* CaNaCoF6 (Pmmm): ML-r2SCAN+U estimated band gap 2.64 eV
* amorphous SiO₂/HfO₂ with a mixed-oxide dipole layer (75% Be, 25% Lu): ML-r²SCAN (remark: a learned potential made the glass; this method failed a lab check; the HfO2 is largely crystalline) threshold shift -0.034 V
* MnH2I2 (C2/m): ML-r2SCAN+rVV10 hole mass 1.59 m_e
* Na5Ga3Ti3GeN12 (P-1): ML-r2SCANh (remark: without LO-TO splitting) highest zone-center phonon frequency 1031 cm⁻¹